monoclinic NpSn2O6 (space group C2/m, No. 12) by ML-r2SCAN+rVV10 => predicted lowest direct bandgap 1.4 eV
Sr4La3Ti5GaO12 (space group I4/mcm) by ML-r2SCAN+U => net magnetization 0.00 μ_B/atom
cubic Ba7Sm5P19Ru26Au7 (space group F-43m, No. 216) by ML-r2SCAN => density 9 g/cc
triclinic Mg2Cu3Bi6IrO16 (space group P-1, No. 2) by ML-r2SCAN => stiffness coefficient c13 44 GPa
triclinic Co2AgS2O8 (space group P1, No. 1) by ML-r2SCAN+U => max. atomic moment 2.7 μ_B
tetragonal CeCr4B4 (space group P4_2/n, No. 86) by ML-r2SCAN => square root of the mean-square Fermi velocity 1.4 ×10⁵ m/s
LaSc(BO3)2 (space group P21/m), Cl on O's site, in the growth that favours it most by ML-r2SCAN with HSE06 band edges (remark: further charges may be stable) => defect formation energy at the valence band maximum (q = -1) 7.9 eV
hexagonal Sc2Mo3Al (space group P6_3/mmc, No. 194) by ML-r2SCAN => density of electronic states at εF 0.8 per eV per atom
monoclinic CaMgSi2O6 (space group C2/c, No. 15), cobalt replacing magnesium (Co_{Mg}), optimal growth conditions for forming the defect by ML-r2SCAN with HSE06 band edges (remark: further charges may be stable) => defect formation energy at the valence band maximum (q = +2) -2.6 eV
rhombohedral Sr7YbH7Cl9 (space group R-3m, No. 166), T = 300 K by ML-r2SCAN => ω at 50% κph accumulation 46 cm^-1
monoclinic CsLi2TlI4 (space group P2/m, No. 10) by ML-r2SCAN+rVV10 => energy difference between the first and second conduction bands 0.6 eV
tetragonal LaNbO4 (space group I4_1/amd, No. 141) by ML-r2SCAN => αe 11 Å³ per formula unit
Li6MgAl2 (space group P-3m1) by ML-r2SCAN => spectral position of the reflectivity minimum 582 nm
orthorhombic DyAlO3 (space group Pnma, No. 62) by ML-r2SCAN => stiffness coefficient c66 158 GPa
triclinic BaSb2F12 (space group P-1, No. 2) by ML-r2SCAN+rVV10 => maximum phonon wavenumber 703 cm^-1
film of Ta2C(0001) [P-3m1] on CuAl2(110) [I4/mcm] by ML-r2SCAN+rVV10 => contact potential Vc 0.6 eV
PbF2 (space group P63/mmc) by ML-r2SCAN => bulk-to-shear modulus ratio 3.4
monoclinic Ga3Ag3HgSe3S4 (space group P2_1, No. 4) by ML-r2SCAN+rVV10 and r2SCAN => highest figure of merit for piezoelectric energy harvesting 1.9 GPa
monoclinic CaFe2F8 (space group C2, No. 5) by ML-r2SCAN+U => vm 3.1 km/s
GeSe3 (space group P1) by ML-r2SCAN+rVV10 and r2SCAN => wavenumber of the most intense infrared band 251 cm^-1
monoclinic CaV3(P2O7)2 (space group P2_1/c, No. 14) by ML-r2SCAN => phonon contribution to the Helmholtz free energy (T = 50 K) 92 meV/atom
Hf5H20C19N6O3 (space group P21/c) by ML-r2SCAN+rVV10 => E(VB) − E(VB−1) 0.00 eV
orthorhombic Ba2TeO4 (space group Pbam, No. 55) by ML-r2SCAN => speed of sound (transverse waves) 2.1 km/s
tetragonal CePtAs3 (space group I4mm, No. 107) by ML-r2SCAN => density of electronic states at εF 0.39 per eV per atom